cubic Ir(110) on a rhombohedral ZnTiO3(10-14) substrate; ML-r2SCAN+rVV10 with HSE06 band edges (remark: this method failed a lab check); Φ_Bn 1.55 eV
P-3m1 PtTe2(0001) on F-43m CdTe(110); ML-r2SCAN+rVV10 with HSE06 band edges (remark: this method failed a lab check); Φ_Bn 0.42 eV
bcc Mo(110) on a tetragonal PbTiO3(100) substrate; ML-r2SCAN+rVV10 with HSE06 band edges (remark: this method failed a lab check); Φ_Bn 0.30 eV
cubic ScS(100) on a rhombohedral CdCl2(0001) substrate; ML-r2SCAN+rVV10 with HSE06 band edges (remark: this method failed a lab check); Φ_Bn -0.01 eV
cubic YPd3(110) on a cubic GaN(110) substrate; ML-r2SCAN+rVV10 with HSE06 band edges (remark: this method failed a lab check); Φ_Bn 1.10 eV
TiSi2(001) (Fddd) on a kesterite Cu2ZnSnS4(100) substrate; ML-r2SCAN+rVV10 with HSE06 band edges (remark: this method failed a lab check); Φ_Bn 0.51 eV
Fd-3m YPt2(111) on Cmcm Ta3N5(001); ML-r2SCAN+rVV10 with HSE06 band edges (remark: this method failed a lab check); Φ_Bn 0.13 eV
Pnma TiSi(001) on Pbcm PbO(100); ML-r2SCAN+rVV10 with HSE06 band edges (remark: this method failed a lab check); Φ_Bn 0.48 eV